Predictions of a model fitted to DFT for materials that may not exist (not first-principles results):

- K3P (10-10)/Ca2PN3 (100) [Cmc2_1], fit 2: ML-r2SCAN+rVV10 with HSE06 band edges band offset VBM(K3P) − VBM(Ca2PN3) 0.6 eV
- R-3c Al2O3(01-12) on Cmce P(010): ML-r2SCAN+rVV10 with HSE06 band edges band offset VBM(Al2O3) − VBM(P) -3.6 eV
- Bi2O2Te (112)/BaH2 (011): ML-r2SCAN+rVV10 with HSE06 band edges band offset VBM(Bi2O2Te) − VBM(BaH2) 1.5 eV
- RbBr (100)/Ba3GeO (010), fit 2: ML-r2SCAN+rVV10 with HSE06 band edges band offset VBM(RbBr) − VBM(Ba3GeO) -4.9 eV
- Zn2SnO4 (101) [spinel (111)]/AlInN2 (010) [wurtzite (10-10)], fit 2: ML-r2SCAN+rVV10 with HSE06 band edges band offset VBM(Zn2SnO4) − VBM(AlInN2) -1.0 eV
- BaS (100)/BP (100): ML-r2SCAN+rVV10 with HSE06 band edges band offset VBM(BaS) − VBM(BP) -1.8 eV
- cubic CdS (110)/Bi2MoO6 (100): ML-r2SCAN+rVV10 with HSE06 band edges band offset VBM(CdS) − VBM(Bi2MoO6) 1.2 eV
- Ba3SiO5 (112)/tetragonal ZrS2 (001): ML-r2SCAN+rVV10 with HSE06 band edges band offset VBM(Ba3SiO5) − VBM(ZrS2) 1.1 eV
- MoO3 (100)/ZnSe (100): ML-r2SCAN+rVV10 with HSE06 band edges band offset VBM(MoO3) − VBM(ZnSe) -2.7 eV
- ZrGeO4 (112)/NaInSe2 (01-12): ML-r2SCAN+rVV10 with HSE06 band edges band offset VBM(ZrGeO4) − VBM(NaInSe2) -2.1 eV
- Cmc21 Y3GaO6(110) on I4/mcm Ba3SiO5(001), fit 3: ML-r2SCAN+rVV10 with HSE06 band edges band offset VBM(Y3GaO6) − VBM(Ba3SiO5) -1.9 eV
- TiO2 (100) [P4_2/mnm]/ε-GaSe (0001): ML-r2SCAN+rVV10 with HSE06 band edges band offset VBM(TiO2) − VBM(GaSe) -2.7 eV
- Fm-3m KH(100) on Fm-3m K2Pt(111): ML-r2SCAN+rVV10 with HSE06 band edges band offset VBM(KH) − VBM(K2Pt) -1.2 eV
- RbO (011)/CrGeTe3 (0001): ML-r2SCAN+rVV10 with HSE06 band edges band offset VBM(RbO) − VBM(CrGeTe3) -0.3 eV
- CaMg2Bi2 (0001)/cubic ZnS (100): ML-r2SCAN+rVV10 with HSE06 band edges band offset VBM(CaMg2Bi2) − VBM(ZnS) 2.3 eV
- F-43m CdTe(110) on Fm-3m SrS(100), fit 2: ML-r2SCAN+rVV10 with HSE06 band edges band offset VBM(CdTe) − VBM(SrS) 0.8 eV